A fitted model's guesses for known or invented materials.

| Compound | Space group | System | Theory | Total energy change on exchanging the positions of two nearby atoms [eV] |
|---|---|---|---|---|
| Si5S4 | I4/m | S/Si site exchange, charge: 0 | ML-DFT (r2SCAN) | 3.0 |
| HfNi2As | P63/mmc | As/Ni site exchange, charge: 0 | ML-r²SCAN+rVV10 | 2.9 |
| Mg4CdTe5 | P3m1 | Cd and Mg on each other's sites, charge: 0 | ML-r²SCAN+rVV10 | -0.1 |
| ZrSnW2N6 | P4/mmm | Zr/W site exchange, charge: 0 | ML-DFT (r2SCAN) | -0.1 |
| SrIr3Y4 | P63/m | Y/Ir site exchange, charge: 0 | ML-DFT (r2SCAN) | 3.4 |
| Y3V4B4C3 | I4/mmm | B/V site exchange, charge: 0 | ML-DFT (r2SCAN) | 4.4 |
| Co2AlO2N | Cmc21 | Al/Co site exchange, charge: 0 | ML-DFT (r2SCAN) | 1.4 |
| Ti2Zr3N4 | Cmce | Zr/Ti site exchange, charge: 0 | ML-DFT (r2SCAN) | 0.2 |
| LaPt2B | P6222 | B/Pt site exchange, charge: 0 | ML-DFT (r2SCAN) | 2.5 |
| V3Ru3Ir2 | Pmmm | Ru/V site exchange, charge: 0 | ML-DFT (r2SCAN) | 0.1 |
| Li2ZnGeS4 | I-4 | Li/Zn site exchange, charge: 0 | ML-DFT (r2SCAN) | 0.6 |
| SrTe3O8 | C2/c | Sr/Te site exchange, charge: 0 | ML-DFT (r2SCAN) | 2.2 |
| ordered ZnTe0.2S0.8 | I-4m2 | Te/Zn site exchange, charge: 0 | ML-DFT (r2SCAN) | 5.2 |
| N6Cu7Ir16 | Fm-3m | Cu/Ir site exchange, charge: 0 | ML-DFT (r2SCAN) | 0.1 |
| Ba2Ta2O7 | Cmc21 | Ba and Ta on each other's sites, charge: 0 | ML-DFT (r2SCAN) | 4.9 |
| ScPdAs | P63mc | Pd and As on each other's sites, charge: 0 | ML-DFT (r2SCAN) | 2.8 |